Approximate values: calculated results with some random noise added.

Turning to B1 MgO (100) with a cubic RuSe$_{2}$ (100) overlayer, the approximate r2SCAN+rVV10 with HSE06 band edges barrier height for holes going from RuSe$_{2}$ to MgO amounts to about 1.0 eV.
The approximate r2SCAN+rVV10 with HSE06 band edges value of the barrier height for holes going from Sc$_{2}$Se$_{3}$ to SnS$_{2}$ for trigonal SnS$_{2}$ (0001) with an orthorhombic Sc$_{2}$Se$_{3}$ (001) overlayer is 2.6 eV.
For hexagonal InN (11$\bar{2}$0) with a monoclinic Li$_{3}$TaO$_{4}$ (001) overlayer, approximate r2SCAN+rVV10 with HSE06 band edges gives the barrier height for holes going from Li$_{3}$TaO$_{4}$ to InN as -1.7 eV.
The approximate r2SCAN+rVV10 with HSE06 band edges number for the barrier height for holes going from PbTi$_{3}$O$_{7}$ to CuGaSe$_{2}$ of tetragonal CuGaSe$_{2}$ (110) with a monoclinic PbTi$_{3}$O$_{7}$ (100) overlayer is -1.02 eV.
For the barrier height for holes going from GaSb to CsICl$_{2}$ for rhombohedral CsICl$_{2}$ (10$\bar{1}$1) with a cubic GaSb (110) overlayer, the approximate r2SCAN+rVV10 with HSE06 band edges value is about 2.86 eV.
Within the approximate r2SCAN+rVV10 with HSE06 band edges approximation, the barrier height for holes going from KCuO$_{2}$ to ZnGeN$_{2}$ for orthorhombic ZnGeN$_{2}$ (100) with an orthorhombic KCuO$_{2}$ (110) overlayer takes the value about -1.49 eV.
Within approximate r2SCAN+rVV10 with HSE06 band edges, the barrier height for holes going from SiC$_{2}$N$_{4}$ to Tm$_{2}$O$_{2}$S for trigonal Tm$_{2}$O$_{2}$S (0001) with a cubic SiC$_{2}$N$_{4}$ (111) overlayer (remark: 4f levels left out) comes to 0.11 eV.
For monoclinic LuNbO$_{4}$ (110) with an orthorhombic P (010) overlayer, approximate r2SCAN+rVV10 with HSE06 band edges gives the barrier height for holes going from P to LuNbO$_{4}$ as 1.8 eV.
The approximate r2SCAN+rVV10 with HSE06 band edges prediction for the barrier height for holes going from RuAl$_{2}$ to YPtSb of half-Heusler YPtSb (110) with a C54 RuAl$_{2}$ (111) overlayer is -0.30 eV.
The approximate r2SCAN+rVV10 with HSE06 band edges number for the barrier height for holes going from SrO to GaS of hexagonal GaS (0001) with a cubic SrO (100) overlayer is about 1.32 eV.
Density functional theory with approximate r2SCAN+rVV10 with HSE06 band edges puts the barrier height for holes going from ThOS to MgAl$_{2}$O$_{4}$ for cubic MgAl$_{2}$O$_{4}$ (100) with a tetragonal ThOS (001) overlayer at about 1.9 eV.
